AgTe7TlV2 (#5) / ML-HSE06 hybrid DFT / volume: 32.5 Å³ per atom
BaGaO6SrTa (#216) / ML-HSE06 hybrid DFT / estimated least direct gap: 5.62 eV
Fm-3m LaSb(100) on F-43m InAs(100) / ML-r2SCAN+rVV10 with HSE06 band edges (remark: this method failed a lab check) / hole barrier: 0.32 eV
VCrMnIr (F-43m) / ML-r2SCAN meta-GGA / magnetic moment: 0.589 μB per atom
AuFe2K5P2S10 (#2), 300 K / ML-r2SCAN+rVV10 / lattice thermal diffusivity: 0.350 mm²/s
SmInGe (P4/nmm) / ML-r2SCAN meta-GGA / permittivity at 633 nm (ε1): 1.6
Co5IrTe12 (#12) / ML-r2SCAN+rVV10 / formation energy with spin-orbit coupling: -0.17 eV/atom
Ag6TaTe8V (#115) / ML-r2SCAN+rVV10 and r2SCAN / largest harvesting figure: 0.30 GPa
AlCuPt2 (#123) / ML-r2SCAN meta-GGA (remark: probably metallic, and in good metals electrons carry most of the heat) / minimum lattice thermal conductivity: 0.96 W/(m K)
Ag4LaMg3 (#166) / ML-r2SCAN meta-GGA / sunlight absorbed by an opaque piece: 28.1 %
RbHg5SbAs2 (Pmmm) / ML-r2SCAN+rVV10 / unscreened plasma energy of free electrons: 1.98 eV
PdPt2Zn8 (#71) / ML-r2SCAN meta-GGA / interband ε2 (0.5 eV): 83
MgAmO2F (P21/m) / ML-r2SCAN + SOC / valence spin splitting: 0.00 meV
GaMn2Na3O6 (#12) / ML-r2SCAN meta-GGA / cohesive energy: 4.54 eV/atom
S5Ta2 (#63) / ML-r2SCAN meta-GGA / highest phonon frequency: 451 cm-1
NaNpV2O8 (C2/m) / ML-r2SCAN shifted to the HSE06 gap / birefringence at 589 nm: 0.102
ScAl4Zn4 (I4/mmm) / ML-r2SCAN meta-GGA / absorption of a small sphere in water (400 to 700 nm): 7.67 μm²/μm³
BeSb2Sr2 (#57) / ML-r2SCAN+rVV10 / cohesive energy with spin-orbit coupling: 3.52 eV/atom
BrI2Na7S2 (#139) / ML-r2SCAN + SOC / conduction spin splitting: 0.0 meV
CaCuDySTe2 (#63) / ML-r2SCAN+rVV10 / distance to the next conduction band of its spin: 0.30 eV
Na2FeW2O8 (P-1) / ML-r2SCAN+U shifted to the HSE06 gap / onset of direct absorption at 1 per μm: 2.75 eV
Co2PtSi (#38) / ML-r2SCAN meta-GGA / cohesive energy with spin-orbit coupling: 5.04 eV/atom
Mg9Ni4Rh3Sn2 (#223) / ML-r2SCAN meta-GGA / formation energy with spin-orbit coupling: -0.29 eV/atom
AgCr4Te8V (#216) / ML-r2SCAN meta-GGA / lead of parallel spins over the best other order: 25 meV per magnetic atom
AgLaSeSrTe2 (#84) / ML-r2SCAN+rVV10 shifted to the HSE06 gap / onset of direct absorption at 10 per μm: 2.77 eV
FeSc2Sn (#225) / ML-r2SCAN meta-GGA / states at Fermi level: 0.586 per eV per atom
AgGe4La2Zn3 (#115) / ML-r2SCAN meta-GGA / Young's modulus: 97 GPa
BeMgSe2 (#10) / ML-r2SCAN shifted to the HSE06 gap / refractive index at 589 nm: 2.45
InTmY2 (#225) / ML-r2SCAN meta-GGA / interband ε2 (0.75 eV): 32.7
Sc6RhIn5 (Pm) / ML-r2SCAN meta-GGA / reflectance (650 nm): 51.3 %
Ba9Bi13Y2 (#12) / ML-HSE06 hybrid DFT / estimated band gap with spin-orbit coupling: 0.00 eV
Ag2Au2Fe3 (#12) / ML-r2SCAN meta-GGA / absorption of a small sphere in water (400 to 700 nm): 19.9 μm²/μm³